Estimates for ideal, clean interfaces

At the ML-estimated r2SCAN+rVV10 level, the Zr9S2 (101)/ZnSnF6 (01-12) interface (remark: this method failed a lab check: work of separation) shows a work of separation of 3.2 J/m².

According to ML-estimated r2SCAN+rVV10, the Be (0001)/TiO2-terminated SrTiO3 (001) interface (remark: this method failed a lab check: a work of adhesion's change between two substrates) has a work of separation of 1.2 J/m².

At the ML-estimated r2SCAN+rVV10 level, the HfSe3 (10-1)/rhombohedral GeTe (11-20) interface shows a work of separation of 0.4 J/m².

At the ML-estimated r2SCAN+rVV10 level, P63/mmc Ti(0001) on Im-3m Ta(110) shows a work of separation of 4.7 J/m².

According to ML-estimated r2SCAN+rVV10, Pmmn TaNi3(001) on P63/mmc Cr2AlC(0001) has a work of separation of 5.3 J/m².

At the ML-estimated r2SCAN+rVV10 level, Ni(001) on N-ended Ta2N(0001) (ε-Fe2N structure) (remark: this method has passed no lab check, and failed one on pairs that react) shows a work of separation of 3.2 J/m².

According to ML-estimated r2SCAN+rVV10, the TiAl (101)/MgB2 (10−11) interface (remark: this method has passed no lab check, and failed one on pairs that react) has a work of separation of 3.4 J/m².

At the ML-estimated r2SCAN+rVV10 level, the Ru (10-10)/TaN (11-20) [P-6m2] interface shows a work of separation of 4.4 J/m².

At the ML-estimated r2SCAN+rVV10 level, Pm-3m ErMg(110) on P-4m2 HgCdTe2(100) [zincblende (110)] (remark: this method failed a lab check: work of separation) shows a work of separation of 2 J/m².

According to ML-estimated r2SCAN+rVV10, P6/mmm TiB2(0001) on F-43m AgI(111)A (remark: this method failed a lab check: work of separation) has a work of separation of 2 J/m².

At the ML-estimated r2SCAN+rVV10 level, the MnSb (10-11)/ZnSnAs2 (110) interface (remark: this method failed a lab check: work of separation) shows a work of separation of 1.3 J/m².

According to ML-estimated r2SCAN+rVV10, the ZrRu (100)/NaF (100) interface (remark: this method failed a lab check: work of separation) has a work of separation of 1.3 J/m².

According to ML-estimated r2SCAN+rVV10, I4/mmm Pt2Si(112) on P6/mmm ThNi2(10-10) has a work of separation of 4.1 J/m².

According to ML-estimated r2SCAN+rVV10, the Bi2O2Te (103)/LaOF (100) interface has a work of separation of 0.7 J/m².

According to ML-estimated r2SCAN+rVV10, the ScPt3 (100)/Bi2TeO5 (100) interface (remark: this method failed a lab check: work of separation) has a work of separation of 1.9 J/m².

According to ML-estimated r2SCAN+rVV10, the Li2Se (110)/CsCl (110) interface has a work of separation of 0.4 J/m².

According to ML-estimated r2SCAN+rVV10, the CuAl (001)/Li2S (111) interface (remark: this method failed a lab check: work of separation) has a work of separation of 0.9 J/m².

At the ML-estimated r2SCAN+rVV10 level, Pm-3m ScPt(110) on Imm2 SrSi6N8(100) (remark: this method failed a lab check: work of separation) shows a work of separation of 2.3 J/m².

According to ML-estimated r2SCAN+rVV10, the LuMg (110)/RaF2 (111) interface (remark: this method failed a lab check: work of separation) has a work of separation of 0.9 J/m².

At the ML-estimated r2SCAN+rVV10 level, the Fe (100)/ZnTe (100) interface (remark: this method failed a lab check: work of separation) shows a work of separation of 1.7 J/m².

According to ML-estimated r2SCAN+rVV10, the YSe (100)/LaZn (110) interface has a work of separation of 1.1 J/m².

According to ML-estimated r2SCAN+rVV10, the GaF3 (0001)/LaSeF (0001) interface has a work of separation of 1.5 J/m².

According to ML-estimated r2SCAN+rVV10, the Ti3AlN (110)/HfC (100) interface has a work of separation of 3.5 J/m².

At the ML-estimated r2SCAN+rVV10 level, the TiTc (110)/Te2SO7 (010) interface (remark: this method failed a lab check: work of separation) shows a work of separation of 0.8 J/m².

According to ML-estimated r2SCAN+rVV10, the Ti3Se4 (10-10)/Ba3MgNb2O9 (11-20) interface (remark: this method failed a lab check: work of separation) has a work of separation of 1.6 J/m².

According to ML-estimated r2SCAN+rVV10, the NbO (100)/AlB2 (10-11) interface has a work of separation of 3.5 J/m².

According to ML-estimated r2SCAN+rVV10, the ZrH2 (101)/Fe (100) interface has a work of separation of 3.5 J/m².

At the ML-estimated r2SCAN+rVV10 level, the TlF (001)/NiCl2 (0001) interface shows a work of separation of 0.3 J/m².

At the ML-estimated r2SCAN+rVV10 level, the tetragonal HfO2 (100)/orthorhombic BiVO4 (010) interface shows a work of separation of 1.2 J/m².

At the ML-estimated r2SCAN+rVV10 level, the cubic TaN (100)/CuSe2 (010) interface shows a work of separation of 1.6 J/m².

According to ML-estimated r2SCAN+rVV10, the Bi4Se3 (0001)/AcH2 (111) interface has a work of separation of 1.9 J/m².

At the ML-estimated r2SCAN+rVV10 level, the TaIr3 (100)/CoGe (100) interface shows a work of separation of 4.3 J/m².